{"compound": "Na2ZrS3", "space_group": "C2/m", "system": "(101) surface", "method": "ML-r2SCAN+rVV10", "γ_surf [J/m^2]": 0.6}
{"compound": "GeAs", "space_group": "C2/m", "system": "(10-1) surface", "method": "ML-r2SCAN meta-GGA", "γ_surf [J/m^2]": 0.2}
{"compound": "BaAu3Ge4", "space_group": "P4/mmm", "system": "(110) slab", "method": "ML-r2SCAN meta-GGA", "γ_surf [J/m^2]": 0.6}
{"compound": "Ti9Al2NO8", "space_group": "P2/c", "system": "(120) slab", "method": "ML-r2SCAN meta-GGA", "γ_surf [J/m^2]": 1.6}
{"compound": "Ca2Al7", "space_group": "R-3m", "system": "(10-17) slab", "method": "ML-DFT-LDA", "γ_surf [J/m^2]": 1.0}
{"compound": "Ni2GaSi3", "space_group": "R3m", "system": "(11-20) surface", "method": "ML-DFT (PBEsol)", "γ_surf [J/m^2]": 1.5}
{"compound": "Ca2LaTa3O11", "space_group": "Pn-3", "system": "(111) slab", "method": "ML-r2SCAN meta-GGA", "γ_surf [J/m^2]": 1.1}
{"compound": "Cu4TiTe4", "space_group": "P-43m", "system": "(100) slab", "method": "ML-r2SCAN meta-GGA", "γ_surf [J/m^2]": 0.4}
{"compound": "Tl2SbBr5", "space_group": "C2", "system": "(100) slab", "method": "ML-r2SCAN+rVV10", "γ_surf [J/m^2]": 0.2}
{"compound": "Sc2Pb3", "space_group": "Fdd2", "system": "(151) slab", "method": "ML-r2SCAN meta-GGA", "γ_surf [J/m^2]": 0.7}
{"compound": "Cu2CdSiTe2Se2", "space_group": "Fmm2", "system": "(011) slab", "method": "ML-r2SCAN meta-GGA", "γ_surf [J/m^2]": 0.4}
{"compound": "Sr6Ga2Bi", "space_group": "Immm", "system": "(001) slab", "method": "ML-r2SCAN meta-GGA", "γ_surf [J/m^2]": 0.5}
{"compound": "Pb3Bi(PO4)3", "space_group": "Cc", "system": "(110) slab", "method": "ML-r2SCAN meta-GGA", "γ_surf [J/m^2]": 0.5}
{"compound": "Ca4ScAsS4", "space_group": "P4/nmm", "system": "(111) slab", "method": "ML-DFT (PBEsol)", "γ_surf [J/m^2]": 0.6}
{"compound": "kirchhoffite (CsSi2BO6)", "system": "(100) slab", "method": "ML-r2SCAN meta-GGA", "γ_surf [J/m^2]": 0.9}
{"compound": "Al3O3(PO4)", "space_group": "C2", "system": "(110) slab", "method": "ML-r2SCAN meta-GGA", "γ_surf [J/m^2]": 1.3}
{"compound": "Cs2Pb2Se3", "space_group": "P213", "system": "(210) surface", "method": "ML-r2SCAN+rVV10", "γ_surf [J/m^2]": 0.3}
{"compound": "Hf3Co4La2In3", "space_group": "I4/mmm", "system": "(101) surface", "method": "ML-r2SCAN meta-GGA", "γ_surf [J/m^2]": 1.5}
{"compound": "Ac3Rh4Ge4", "space_group": "P-4m2", "system": "(210) slab", "method": "ML-r2SCAN meta-GGA", "γ_surf [J/m^2]": 1.1}
{"compound": "ordered Mg0.2Cd0.8S", "space_group": "I-4", "system": "(312) slab", "method": "ML-r2SCAN meta-GGA", "γ_surf [J/m^2]": 0.6}
{"compound": "Be2GaSbTe2", "space_group": "Pmmm", "system": "(013) surface", "method": "ML-r2SCAN+rVV10", "γ_surf [J/m^2]": 0.6}
{"compound": "GaGeSe", "space_group": "P3m1", "system": "(11-20) slab", "method": "ML-r2SCAN+D4", "γ_surf [J/m^2]": 0.9}
{"compound": "BePdBr6", "space_group": "P1", "system": "(1-10) surface", "method": "ML-r2SCAN meta-GGA", "γ_surf [J/m^2]": 0.1}
{"compound": "Y2Cu3Zn8Tl6", "space_group": "R-3m", "system": "(11-20) surface", "method": "ML-DFT (PBEsol)", "γ_surf [J/m^2]": 0.8}